Estimates, from a fitted model

Table. ML-estimated linear thermal expansivity [10⁻⁶/K].
NbBi3O7 = 9.1
TlH3 = 28.3
CeN2 = 11.0
Si4Pd (No. 68) = 10.4
EuIn3 = 19.9
CaCeNiO4 = 10.8
Nb2Ge = 8.6
Fe2PO4OH = 9.3